Estimates for ideal, clean interfaces

In(101) covered by ScGe(010); ML-estimated r2SCAN+rVV10; work of separation: 1.38 J/m²
BaAgP(11-20) covered by PdHg(110); ML-estimated r2SCAN+rVV10 (remark: this method failed a lab check: work of separation); work of separation: 1.37 J/m²
Pm-3m NdHg(100) on Pm-3m TmAu(100); ML-estimated r2SCAN+rVV10; work of separation: 2.56 J/m²
SrZn2P2(0001) covered by PdGa(111); ML-estimated r2SCAN+rVV10 (remark: this method failed a lab check: work of separation); work of separation: 1.97 J/m²
Ce(111) in contact with rutile-structured SiO2(110); ML-estimated r2SCAN+rVV10 (remark: this method failed a lab check: a work of adhesion's change between two substrates); work of separation: 1.9 J/m²
OsAs2(010) covered by La2BiO2(101); ML-estimated r2SCAN+rVV10 (remark: this method failed a lab check: work of separation); work of separation: 1.29 J/m²
CuAu3(110) covered by NiS(11-20); ML-estimated r2SCAN+rVV10; work of separation: 1.71 J/m²
P6/mmm LaZn5(11-21) on Pm-3m YAg(110); ML-estimated r2SCAN+rVV10; work of separation: 2.28 J/m²
P213 CoSi(110) on Pna21 BiInO3(010); ML-estimated r2SCAN+rVV10 (remark: this method failed a lab check: work of separation); work of separation: 2.04 J/m²
Mo2C(010) covered by Mo5Si3(110); ML-estimated r2SCAN+rVV10; work of separation: 4.49 J/m²
HfMo2(110) covered by ScB12(100); ML-estimated r2SCAN+rVV10; work of separation: 5.42 J/m²
Te2SO7(010) covered by Ta5B6(010); ML-estimated r2SCAN+rVV10 (remark: this method failed a lab check: work of separation); work of separation: 0.87 J/m²
AlF3(0001) covered by HoTl(111); ML-estimated r2SCAN+rVV10 (remark: this method failed a lab check: work of separation); work of separation: 1.6 J/m²
TaP(101) covered by SrGa4(112); ML-estimated r2SCAN+rVV10; work of separation: 2 J/m²
Ge(111) covered by ZrSi2(001); ML-estimated r2SCAN+rVV10 (remark: this method failed a lab check: work of separation); work of separation: 1.85 J/m²
InSb(111)A covered by Li3Sb(111); ML-estimated r2SCAN+rVV10; work of separation: 1.06 J/m²
SnF3(111) covered by GaGeTe(0001); ML-estimated r2SCAN+rVV10; work of separation: 0.17 J/m²
Fm-3m YSb(100) on Fm-3m NbN(100); ML-estimated r2SCAN+rVV10; work of separation: 1.21 J/m²
Pt2Si(101) covered by NiB(111); ML-estimated r2SCAN+rVV10; work of separation: 2.62 J/m²
PrCd(100) covered by TaIr3(100); ML-estimated r2SCAN+rVV10; work of separation: 4.55 J/m²
P-6m2 MoC(10-10) on I4/mcm RbN3(112); ML-estimated r2SCAN+rVV10 (remark: this method failed a lab check: work of separation); work of separation: 0.65 J/m²
Sr3Sn2O7(100) covered by Li2Se(110); ML-estimated r2SCAN+rVV10; work of separation: 0.76 J/m²
PtAl(111) covered by Zr2InN(0001); ML-estimated r2SCAN+rVV10; work of separation: 4.98 J/m²
CaI2(0001) covered by YH2(111); ML-estimated r2SCAN+rVV10 (remark: this method failed a lab check: work of separation); work of separation: 0.2 J/m²
CdZnTe2(001) [zincblende (100)] covered by TmNiSb(100); ML-estimated r2SCAN+rVV10; work of separation: 1.47 J/m²
InP(100) covered by MnPt(001); ML-estimated r2SCAN+rVV10 (remark: this method failed a lab check: work of separation); work of separation: 2.43 J/m²
AlGaN2(100) [wurtzite (11-20)] covered by YCu5(10-10); ML-estimated r2SCAN+rVV10 (remark: this method failed a lab check: work of separation); work of separation: 2.32 J/m²
Nb2O5(100) covered by CaCl2(110); ML-estimated r2SCAN+rVV10; work of separation: 0.55 J/m²
CuAu(101) in contact with N-terminated tungsten carbide-structured TaN(10−12); ML-estimated r2SCAN+rVV10 (remark: this method has passed no lab check, and failed one on pairs that react); work of separation: 1.52 J/m²
Fddd RuGa2(010) on P63mc BeO(11-20); ML-estimated r2SCAN+rVV10; work of separation: 0.5 J/m²
AlNbO4(001) covered by MoO3(100); ML-estimated r2SCAN+rVV10; work of separation: 0.31 J/m²
HgCdTe2(112) [zincblende (110)] covered by CdTe(110); ML-estimated r2SCAN+rVV10; work of separation: 0.72 J/m²